The numbers that follow are not calculations or measurements: all are machine-learned estimates of what the specified method would give. Some random noise has been added.

The ML-estimated HSE06 value of the binding energy (separated minus paired, all defects neutral) for the nearest-neighbour configuration of O at a site normally held by Ge and Cd substituting for Ge in SiGe, ordered as zinc blende (the real alloy is random) is 1.0 eV.
The ML-estimated HSE06 number for the trap binding energy (last interstitial only, all species neutral, positive if trapped) of the complex formed when C at an interstitial site joins a vacant site bordered by four Bi in substitutional positions in silicon is 0.7 eV.
Evaluating the pair stabilization energy (energy saved by combining two neutral defects into a neutral complex) for the 1NN complex of an extra O atom between lattice sites with substitutional W on the Si site in silicon with ML-estimated HSE06 gives about 0.7 eV.
System: SiGe containing the Sr_Ge substitutional defect and As on the Ge sublattice as nearest neighbours (remark: all defects neutral); functional: ML-estimated HSE06; pairwise binding energy: 1.3 eV.
We consider Hf at an interstitial site paired with substitutional Ag at nearest-neighbour distance in germanium, for which the ML-estimated HSE06 binding energy (separated minus paired, all defects neutral) is 2.3 eV.
Method: ML-estimated HSE06; property: trap binding energy (last interstitial only, all species neutral, positive if trapped); structure: the defect in Ge made by adding an interstitial Fe atom to a complex of one vacancy and one Sb on adjoining lattice sites; value: 3.24 eV.
In this work, the defect-defect binding energy for the Li interstitial as a nearest neighbour of the Ta_Si substitutional defect in silicon (remark: all defects neutral) at the ML-estimated HSE06 level is 1.1 eV.
Our ML-estimated HSE06 estimate of the pair binding energy for substitutional Cu on the Ge site as a nearest neighbour of the Pd-on-Ge substitution in SiGe, ordered as zinc blende (the real alloy is random) (remark: all defects neutral) is 0.36 eV.
Modelling one Ru atom in an interstitial position bound to a dopant-vacancy complex of composition In3V in Si (Fd-3m) (remark: all defects neutral) with ML-estimated HSE06, one finds that the incremental interstitial binding energy is 2.0 eV.
The table lists the ML-estimated HSE06 defect-defect binding energy for the first-neighbour pair formed by an interstitial Ta atom and vanadium occupying one Ge site in SiGe, ordered as zinc blende (the real alloy is random) (remark: all defects neutral) as 2.4 eV.
With ML-estimated HSE06, the interstitial trapping energy for the W interstitial added to a vacancy with four N on neighbouring lattice sites in Ge (remark: all defects neutral) is 3.6 eV.
ML-estimated HSE06 predicts the pair dissociation energy (energy needed to split the neutral pair into isolated neutral defects) for SiGe (F-43m) with the Ga-on-Ge substitution sitting right next to the H-on-Si substitution to be about 0.7 eV.
The entry for one Cr atom in an interstitial position added to the SV cluster in silicon (remark: all defects neutral) records the ML-estimated HSE06 stepwise interstitial binding energy as 2.7 eV.
For the Au interstitial and a single Ga atom replacing Ge in adjacent positions in the SiGe, ordered as zinc blende (the real alloy is random) lattice, the defect binding energy (pair and separate parts all uncharged, positive means bound) expected from ML-estimated HSE06 is 1.0 eV.
Checked the ML-estimated HSE06 neutral-interstitial binding energy for the defect in Si (Fd-3m) made by adding the vanadium interstitial to a vacancy with two As on neighbouring lattice sites and got 2.1 eV.
